Task: estimate the ML-r²SCAN, averaged at 300 K, over all directions result for SnGeS2 (space group R3m).
Answer: mean hole mass 0.47 mₑ

Task: estimate the ML-r²SCAN result for Sc2Ca3O5Cl2 (space group I2_13, cubic).
Answer: hole mass 5.0 m_e

Q: What does ML-r²SCAN+rVV10 give for MoZrS4 (space group P-6m2, hexagonal)?
A: The hole mass is 1.00 m_e.

Task: estimate the ML-r²SCAN result for BaMgRu2O8 (space group P-3).
Answer: hole mass 16.0 m_e

Q: What does ML-r²SCAN+rVV10, without spin-orbit coupling, averaged at 300 K, over all directions give for Ba6TeIrO12 (space group R-3, rhombohedral)?
A: The mean hole mass is 9.3 mₑ.

Q: What does ML-r²SCAN+rVV10 give for Ba2Zr3Se8 (space group C2/m)?
A: The hole mass is 0.99 m_e.

Task: estimate the ML-r²SCAN+U result for Mn2Bi3Sb3O14 (space group R-3m, rhombohedral).
Answer: hole mass 7.9 m_e

Task: estimate the ML-r²SCAN+U result for W2CaBiO8 (space group P2/c, monoclinic).
Answer: hole mass 4.6 m_e

Q: What does ML-r²SCAN+rVV10 give for HgLuRbSe3 (space group Cmcm, orthorhombic)?
A: The hole mass is 0.67 m_e.

Q: What does ML-HSE06 with spin-orbit coupling where it matters, averaged at 300 K, over all directions give for TlAu3S2 (space group P-3m1)?
A: The mean hole mass in HSE06 is 0.50 mₑ.

Q: What does ML-r²SCAN+rVV10 give for PdGeO3 (space group P21/m)?
A: The hole mass is 2.42 m_e.

Q: What does ML-r²SCAN+rVV10 give for GaInTe3 (space group Cc, monoclinic)?
A: The hole mass is 0.56 m_e.

Task: estimate the ML-r²SCAN+rVV10 result for P3H22C23Br3N2O6 (space group P-1).
Answer: hole mass 12.9 m_e

Q: What does ML-r²SCAN give for Ag4Y2NdAsS8 (space group Imma, orthorhombic)?
A: The hole mass is 0.48 m_e.

Task: estimate the ML-r²SCAN+rVV10 result for C18H17N3O (space group P21).
Answer: hole mass 9.6 m_e

Q: What does ML-r²SCAN+U give for Sn4ZrMn2O12 (space group P4/nbm, tetragonal)?
A: The hole mass is 9.3 m_e.